(11-23) Bi4Sc2Se9 surface (space group P-3c1, No. 165); ML-r2SCAN+rVV10; surface energy 0.48 J/m²
GaSb–Al0.75Ga0.25As0.4375Sb0.5625 heterointerface, pseudomorphic on GaSb(001); ML-HSE06+SOC (remark: this method failed a lab check); conduction-band edge of the second layer above that of the first layer 0.21 eV
a-InSnSiGaOx (In:Sn:Si:Ga = 63:25:8:4); ML-r2SCAN+rVV10 (remark: a learned potential made the glass); formation energy per atom (E_form) -1.89 eV atom⁻¹
ordered Cd0.75Zn0.25S (space group P-43m, No. 215), As-for-S substitution; ML-r2SCAN+rVV10 with HSE06 band edges (remark: further charges may be stable); acceptor level (−/0) above E_v 1.13 eV
BaCd2K2O4 (space group C2/m, No. 12); ML-DFT-r2SCAN; m_h* 3.5 m_e
a-LaAlTiSrOx (La:Al:Ti:Sr = 37:34:20:9); ML-DFT-r2SCAN (remark: a learned potential made the glass); ε_s 17.3
Ca2PPt4Sc3 (space group P-4m2, No. 115); ML-DFT-r2SCAN; predicted E_g 0.00 eV
Mn4ON (space group P2/m), (10-1) surface; ML-DFT-r2SCAN; E_vac − E_F 3.61 eV
BaCuTe3Y (space group Cmcm, No. 63), migration of the Cu interstitial, ion charge: 1, path: the easiest; ML-r2SCAN+rVV10 on a learned potential's paths; activation energy for migration 0.73 eV
β-AlxIn1−xGaO3 (x = 0.75)–β-Al1.25In0.25Ga0.5O3 heterointerface, pseudomorphic on β-Ga2O3(010); an ML model of a dielectric-dependent hybrid+SOC (remark: this method failed a lab check); valence-band edge of the first layer above that of the second layer 0.15 eV
a-TaTiHfOx (Ta:Ti:Hf = 65:17:18); ML-DFT-r2SCAN (remark: a learned potential made the glass); ε_s 19.7
In0.125Ga0.875P0.9375Sb0.0625–AlAs1−xPx (x = 0.25) heterointerface, pseudomorphic on GaAs(001); ML-HSE06+SOC (remark: this method failed a lab check); conduction-band edge of the second layer above that of the first layer -0.21 eV